Machine-learning estimates for real and hypothetical materials (not calculations)

ML-r2SCAN+rVV10 with HSE06 band edges predicts that AlP(110)/CaSe(100) has a valence band step from CaSe to AlP of 0.0 eV. ML-r2SCAN+rVV10 with HSE06 band edges gives monoclinic Al2O3(100)/LiCl(100) a valence band step from LiCl to Al2O3 of -0.1 eV. ML-r2SCAN+rVV10 with HSE06 band edges predicts that F-43m LiAlGe(110) on Pnma SrSnO3(010) has a valence band step from SrSnO3 to LiAlGe of 3.7 eV. ML-r2SCAN+rVV10 with HSE06 band edges gives MgF2(101)/BaSiN2(010) a valence band step from BaSiN2 to MgF2 of -7.2 eV.